Machine-learning estimates, not calculations

[ML-r²SCAN+rVV10] MoN(10−11)–Ca(111) interface (remark: this method has passed no lab check, and failed one on pairs that react): work of interfacial separation per unit area = 2.66 J/m²